Predictions of a model fitted to DFT for known or invented materials (not calculations)

Zn3Au (Pm-3m), interstitial zinc diffusion, path: the easiest
functional: ML-r²SCAN on a learned potential's paths
migration energy: 0.01 eV

Sr2PrFeO5 (Cmc2_1), at 300 K
functional: ML-r²SCAN+U
isotopically pure lattice thermal conductivity: 2.89 W m-1 K-1